Estimates, from a fitted model

For each compound: ML-estimated dielectric constant; ML-estimated band gap [eV]; ML-estimated melting point [K]; ML-estimated linear thermal expansion coefficient [10⁻⁶/K]
KNd(CrO4)2 = 9.3, 2.49, 1280, 14
Ge2F2O = 13.4, 3.92, 586, 22
Ba4Sn2S9 = 12.4, 2.49, 1477, 14
La2MgGeO6 = 22.4, 5.02, 2051, 10
Co1 Gd1 O3 = 18.2, 1.27, 2041, 10
Cl3 Dy1 H4 O11 = 5.8, 6.89, 491, 33
Re0.38W0.62O3 = 52, 2.15, 1537, 2.9
Pb0.32Cd0.68F2 = 12.5, 5.93, 1153, 20